Predictions of a model fitted to DFT for known or invented materials (not simulated directly)

| Crystal | Space group | System | Theory | Remark | Result |
|---|---|---|---|---|---|
| SrTiO<sub>3</sub>/Ba<sub>0.5</sub>Sr<sub>0.5</sub>TiO<sub>3</sub> interface (substrate: LSAT(001)) | - | - | an ML model of a dielectric-dependent hybrid + spin-orbit coupling | this method failed a lab check | conduction-band edge of Ba<sub>0.5</sub>Sr<sub>0.5</sub>TiO<sub>3</sub> above that of SrTiO<sub>3</sub> -0.12 eV |
| rhombohedral Bi | R-3m, #166 | Ag at infinite dilution | ML-r2SCAN+rVV10 | - | impurity solution energy relative to its pure element 1.09 eV |
| SrS(100)/Cu<sub>2</sub>WS<sub>4</sub>(001) | - | - | ML-r2SCAN+rVV10 | this method failed a lab check | ideal work of separation 0.33 J m⁻² |
| PbCd2S4 | Pbam | (111) surface | ML-r2SCAN meta-GGA | - | γ<sub>surf</sub> 0.35 J m⁻² |
| Pd4Hg5Te | P-4m2 | (112) surface | ML-r2SCAN+rVV10 | - | workfunction 4.54 eV |
| Mo3Au2C | P4132 | Au and Mo on each other's sites, charge: 0 | ML-r2SCAN meta-GGA | - | total energy change on exchanging the positions of two nearby atoms 2.11 eV |
| monoclinic CsS<sub>10</sub>Sn<sub>4</sub>Y | Cm, #8 | - | ML-r2SCAN+rVV10 | without LO-TO splitting | ω<sub>max</sub>(Γ) 363 1/cm |
| monoclinic Se<sub>4</sub>Sn<sub>3</sub>Sr | Pm, #6 | - | ML-G0W0 with spin-orbit coupling | - | predicted energy band gap 0.89 eV |
| Sb4(P2Se6)3 | P21/c | - | ML-r2SCAN+rVV10 | - | m<sub>h</sub> 1.80 m0 |
| two-layer FeLiNb<sub>4</sub> | - | - | ML-r2SCAN+rVV10 | this method failed a lab check | W<sub>sep</sub> 0.386 J m⁻² |
| orthorhombic Ba<sub>2</sub>Sn | Pnma, #62 | Sn interstitial | ML-r2SCAN with HSE06 band edges | further charges may be stable | (+/0) charge transition level above the VBM 0.16 eV |
| monoclinic Al<sub>2</sub>S<sub>6</sub>SnSr | C2/c, #15 | - | ML-r2SCAN meta-GGA | - | m<sub>h</sub> 1.36 m0 |